Neural-network predictions for real and hypothetical materials:

Compound & Space group & System & Functional & Remark & Result \\
\hline
amorphous Y49S51 & - & - & ML-r²SCAN+rVV10 & a learned potential made the glass & E-modulus 75 GPa \\
Y2PtTe2 & Pn-3m, #224 & (210) facet & ML-r²SCAN & - & work function φ 3.80 eV \\